Calculated results with some random noise added

When the beryllium–manganese complex (Be_Ga–Mn_Ga) in GaN is calculated with approximate HSE06, the pair binding energy ((Be_Ga-Mn_Ga)⁻¹ formed from Be_Ga⁻¹ + Mn_Ga⁰, isolated defects minus complex) is -0.13 eV.
When the manganese–vacancy pair moving on the zirconium sublattice in rocksalt ZrN (Fm-3m, no. 225) is calculated with approximate r²SCAN (remark: The lowest form has the vacancy as far from the guest as the definition allows, so they may repel, and be kept together only by the definition), the Em (3D) is 3.41 eV.
When the nitrogen–nitrogen complex (N_O–N_O) in hexagonal La2O3 (P-3m1, no. 164) is calculated with approximate HSE06 (remark: a level of N_O–N_O may be missing), the trap level Et − Ev (+3/+2) is 1.93 eV.
When the fluorine–niobium complex (F_O–Nb_Zr) in monoclinic ZrO2 (P21/c, no. 14) is calculated with approximate HSE06, the trap level Et − Ev (+2/+1) is 3.59 eV.
We ran approximate HSE06 on the tantalum–yttrium complex (Ta_Hf–Y_Hf) in monoclinic HfO2 and found that its pair binding energy ((Ta_Hf-Y_Hf)⁻¹ formed from Ta_Hf⁰ + Y_Hf⁻¹, isolated defects minus complex) is -0.06 eV.
When the carbon–magnesium complex (C_B–Mg_B) in h-BN (P63/mmc, no. 194) is calculated with approximate HSE06, the pair binding energy ((C_B-Mg_B)⁰ formed from C_B⁺¹ + Mg_B⁻¹, isolated defects minus complex) is 2.16 eV.
When carbon diffusing interstitially in bulk 2H-MoS2 (P63/mmc, no. 194) (neutral charge state) is calculated with approximate r²SCAN, the barrier to migration along the (0 0 1) plane is 2.13 eV.
When the lanthanum–yttrium complex (La_Zr–Y_Zr) in monoclinic HfZrO4 (Pc, no. 7) (an ordered alloy) is calculated with approximate HSE06 (remark: the host may rearrange around La_Zr–Y_Zr(+2); the host may rearrange around La_Zr–Y_Zr(+1)), the trap level Et − Ev (+2/+1) is 0.34 eV.
We ran approximate HSE06 on the magnesium–zinc complex (Mg_Al–Zn_Al) in AlN and found that its trap level Et − Ev (−1/−2) is 1.3 eV.
When C on O's site next to Mo on In's site in bixbyite In2O3 (Ia-3) is calculated with approximate HSE06 (remark: a level of C_O–Mo_In may be missing), the pair binding energy ((C_O-Mo_In)⁺¹ formed from C_O⁺² + Mo_In⁺¹ + 2 e⁻, isolated defects minus complex) is 2.03 eV.
When the germanium–tin complex (Ge_Si–Sn_Si) in Si is calculated with approximate HSE06, the pair binding energy (neutral pair from neutral constituents, isolated defects minus complex) is 0 eV.
We ran approximate HSE06 on the germanium–carbon complex (Ge_C–C_i) in diamond (C) and found that its trap level Et − Ev (+1/0) is 1.06 eV.
We ran approximate HSE06 on the oxygen–hydrogen complex (O_C–H_i) in 4H-SiC and found that its pair binding energy (Fermi level in the middle of the gap, isolated defects minus complex) is 1.22 eV.
When the nitrogen–silicon complex (N_As–Si_Ga) in GaAs is calculated with approximate HSE06, the pair binding energy ((N_As-Si_Ga)⁻¹ formed from N_As⁰ + Si_Ga⁺¹ + 2 e⁻, isolated defects minus complex) is 0.67 eV.
We ran approximate HSE06 on N on Se's site next to N on Se's site in 2H-WSe2 (P63/mmc) and found that its pair binding energy ((N_Se-N_Se)⁰ formed from N_Se⁰ + N_Se⁰, isolated defects minus complex) is 0.68 eV.
When the vacancy–vacancy complex (V_O–V_O) in α-quartz SiO2 (P3221, no. 154) is calculated with approximate HSE06 (remark: v_O–v_O(+4) may not be converged), the pair binding energy (Fermi level at the valence band maximum, isolated defects minus complex) is 0.71 eV.
We ran approximate r²SCAN on potassium diffusing interstitially in GaP (1+ charge state) and found that its Em (3D) is 0.99 eV.
We ran approximate HSE06 on the gallium–antimony complex (Ga_Ge–Sb_Ge) in Ge and found that its pair binding energy ((Ga_Ge-Sb_Ge)⁰ formed from Ga_Ge⁻¹ + Sb_Ge⁺¹, isolated defects minus complex) is 0.19 eV.
We ran approximate HSE06 on a vacancy of Mg next to a vacancy of O in MgO (Fm-3m) and found that its pair binding energy (Fermi level at the conduction band minimum, isolated defects minus complex) is 0.43 eV.
We ran approximate HSE06 on the vacancy–hydrogen complex (V_Al–H_i) in θ-Al2O3 (C2/m, no. 12) (remark: v_Al(-3) may not be converged) and found that its pair binding energy (Fermi level in the middle of the gap, isolated defects minus complex) is 3.21 eV.
We ran approximate HSE06 on the germanium–magnesium complex (Ge_Ga–Mg_Ga) in β-Ga2O3 and found that its pair binding energy ((Ge_Ga-Mg_Ga)⁺¹ formed from Ge_Ga⁺¹ + Mg_Ga⁰, isolated defects minus complex) is 0.41 eV.
We ran approximate HSE06 on the hydrogen–hydrogen complex (H_i–H_i) in bixbyite Sc2O3 and found that its trap level Et − Ev (+2/0) is 3.35 eV.
When the zinc–vacancy complex (Zn_Ga–V_In) in monoclinic InGaZnO4 (P2/m, no. 10) (an ordered alloy) is calculated with approximate HSE06 (remark: Zn_Ga–v_In(0) can rearrange into a lower defect; the host may rearrange around Zn_Ga–v_In(0); the host may rearrange around Zn_Ga–v_In(-1); Zn_Ga–v_In can rearrange into a lower defect), the trap level Et − Ev (0/−1) is 1.31 eV.
We ran approximate r²SCAN on silver diffusing interstitially in β-Si3N4 (P63/m, no. 176) (neutral charge state, unpaired electrons: 1) and found that its migration barrier height along [0 0 1] is 0.15 eV.
When potassium diffusing interstitially in bulk 2H-WS2 (P63/mmc, no. 194) (1+ charge state) is calculated with approximate r²SCAN (remark: r2SCAN's barrier changed by -0.36 eV from the smaller supercell to the larger, so it may not be converged in the cell's size), the barrier to migration along the (0 0 1) plane is 1.42 eV.
When hydrogen diffusing interstitially in zincblende BAs (F-43m, no. 216) (1+ charge state) is calculated with approximate HSE06, the Em (3D) is 0.53 eV.
When lanthanum diffusing interstitially in fluorite-type CaF2 (Fm-3m, no. 225) (3+ charge state) is calculated with approximate r²SCAN, the Em (3D) is 3.34 eV.
We ran approximate HSE06 on an oxygen self-interstitial in cubic Y2O3 and found that its trap depth Ec − Et (0/−2) is 3.62 eV.
When W migration by the interstitial mechanism in ZnS (F-43m) (zinc-blende, charge 0) is calculated with approximate HSE06 (remark: The program warned of excitonic_instability at the lowest form or on the highest hop, so an electronic state may not be the lowest; At the highest saddle the closed shell isn't the lowest electronic state; If the spin changes on the way, to 4 unpaired electrons, the barrier in r2SCAN could be as low as 0.61 eV; If the spin changes on the way, to 4 unpaired electrons, the barrier in HSE06 could be as low as 0.64 eV; If the spin changes on the way, to 2 unpaired electrons, the barrier in r2SCAN in the smaller cell could be as low as 0.98 eV), the Em (3D) is 1.06 eV.